crystal & symmetry & theory & shear modulus [GPa] \\
\hline
Sr2Co2As2N & R-3m & ML-r2SCAN meta-GGA & 43.9 \\
Y2MoWO8 & No. 186 & ML-r2SCAN+U & 78 \\
Cu3Zn(P2O7)2 & No. 195 & ML-r2SCAN+U & 48.0 \\
Pd6Ag5Au & C2/m & ML-r2SCAN meta-GGA & 43.1 \\
CdGa2GeSb4 & No. 121 & ML-r2SCAN meta-GGA & 28.4 \\
ErY2Zr2N5 & No. 139 & ML-DFT (PBEsol) & 154 \\
HfPTe & No. 71 & ML-r2SCAN meta-GGA & 59 \\
Ba6Te3SeS2 & C2/m & ML-r2SCAN+rVV10 & 22.0 \\
Cs2LiBiF6 & Fm-3m & ML-r2SCAN meta-GGA & 18.6 \\
Al4Co5H4 & No. 166 & ML-r2SCAN meta-GGA & 88 \\
Na2BeS2 & Ibam & ML-r2SCAN meta-GGA & 22.3 \\
SrRhAg & No. 62 & ML-r2SCAN+rVV10 & 27.3 \\
Nb5Ga & Cmmm & ML-r2SCAN meta-GGA & 51 \\
Yb3TaGa3Ge8 & No. 164 & ML-r2SCAN meta-GGA & 46.0 \\
Be2Ru3Zn & Cmmm & ML-r2SCAN meta-GGA & 91 \\
C4F7BrNICl & No. 2 & ML-r2SCAN+rVV10 & 5.1 \\